Surrogate-model predictions

We ran surrogate DFT-HSE06 on a nearest-neighbor O_C–N_i pair in 3C-SiC (space group F-43m, no. 216) and found that its E_b (O_C (q = +2) + N_i (q = -1) -> (O_C–N_i) (q = +1), positive if bound) is 2.8 eV.

We ran estimated DFT-HSE06 on a nearest-neighbor Ca_Zr–I_O pair in ordered Hf0.5Zr0.5O2 (space group Pc, no. 7) (an ordered alloy) (remark: shallow levels aren't counted) and found that its E(+1/-1) - E_VBM is 1.6 eV.

When Zr on Hf's site next to interstitial Fe in HfO2 (space group Pca21) is calculated with ML-DFT-HSE06 (remark: shallow levels aren't counted), the E(+1/0) - E_VBM is 3.6 eV.

When a nearest-neighbor Sb_Mg–N_i pair in B1 MgO is calculated with estimated DFT-HSE06 (remark: shallow levels aren't counted), the E(+2/+1) - E_VBM is 3.26 eV.

We ran ML-estimated DFT-HSE06 on P on Al's site next to interstitial Mn in wurtzite AlN (space group P63mc) (remark: shallow levels aren't counted) and found that its acceptor ionization energy (0/-1) is 4.45 eV.

When a nearest-neighbor Nb_Ga–O_N pair in wurtzite GaN is calculated with ML-predicted DFT-HSE06, the E_b (n-type limit, E_F = E_c, positive if bound) is 0.29 eV.

When a nearest-neighbor Br_N–C_Si pair in beta-Si3N4 is calculated with ML-DFT-HSE06, the E_b (neutral pair from neutral constituents, positive if bound) is 3.35 eV.

We ran surrogate DFT-HSE06 on a nearest-neighbor Mg_Zn–Sn_Zn pair in zinc-blende ZnSe and found that its E_b (p-type limit, E_F = E_v, positive if bound) is 0.09 eV.

We ran surrogate DFT-HSE06 on N on Si's site next to Pd on Si's site in diamond cubic Si (space group Fd-3m) and found that its E_b (N_Si (q = 0) + Pd_Si (q = -1) -> (N_Si–Pd_Si) (q = -1), positive if bound) is 1.78 eV.

We ran ML-estimated DFT-HSE06 on a nearest-neighbor La_Ga–Si_Ga pair in β-Ga2O3 and found that its E_b (La_Ga (q = +1) + Si_Ga (q = +1) -> (La_Ga–Si_Ga) (q = +2), positive if bound) is -0.05 eV.

We ran ML-predicted DFT-HSE06 on Ga migration by the vacancy mechanism in ZnO (space group P63mc) (wurtzite, on O's site, paired with a vacancy of O, charge +1) and found that its migration barrier is 2.3 eV.

We ran ML-predicted DFT-HSE06 on a nearest-neighbor Si_Al–Sn_Al pair in α-Al2O3 (space group R-3c, no. 167) and found that its E_b (Si_Al (q = -1) + Sn_Al (q = -1) -> (Si_Al–Sn_Al) (q = -2), positive if bound) is 1 eV.